Neural-network predictions for possibly hypothetical materials (not first-principles results).

ML-r²SCAN+rVV10 run on In0.38Sn0.27Ge0.26W0.09O1.9 glass (remark: a learned potential made the glass) finished: formation energy = -1.8 eV/atom
ML-r²SCAN, quasi-harmonic to first order run on RuAu2Si (space group P6_3/mmc) finished: mean linear thermal expansion at 300 K by r2SCAN = 12 10⁻⁶/K